Task: estimate the ML-PBEsol+U result for LiGa3H6WSeO14 [C2].
Answer: static εr 10.0

Q: What does ML-r2SCAN+rVV10 give for Al(001) on NaCl(110) (rock salt structure) (remark: this method failed a lab check)?
A: The W_sep is 0.32 J/m2.

Q: What does an ML model of the study of adsorption in HSE06+D4 (starting from r2SCAN+rVV10's structures) give for the (100) surface of InGa4Sb5 [Imm2]?
A: The HSE06-D4 Ead of H is 0.59 eV.

Task: estimate the ML-r2SCAN with HSE06 band edges result for Rb vacancy in Rb3SeS2 [Pbam] (in the growth that favours it most) (remark: further charges may be stable).
Answer: E_form (EF at midgap) 0.45 eV

Task: estimate the ML-DFT (r2SCAN) result for CoMgCa₂(201̄) surface [C2/m, #12].
Answer: E_vac − EF 2.83 eV

Q: What does ML-r2SCAN+rVV10 give for MoP₂(111) on a triclinic HfZrO₄(001) [baddeleyite (001)] substrate (remark: this method failed a lab check)?
A: The W_sep is 1.29 J/m2.

Q: What does ML-r2SCAN with HSE06 band edges give for Hᵢ in trihafnium tetranitride [I4̄3d, #220] (remark: further charges may be stable)?
A: The (0/+) thermodynamic transition level above the valence band edge is 1.87 eV.

Q: What does ML-DFT (r2SCAN) give for Re₃Al₃Ta₃B₅(100) surface [Cmcm, #63]?
A: The E_vac − EF is 4.39 eV.